{"compound": "CuInAl4S8", "space_group": "F-43m", "method": "ML-r²SCAN+rVV10, quasi-harmonic to first order", "mean linear thermal expansion coefficient at room temperature from r2SCAN [10⁻⁶/K]": 8.9}
{"compound": "AgB4O6F", "space_group": "C2", "method": "ML-r2SCAN meta-GGA", "ε_∞": 2.47}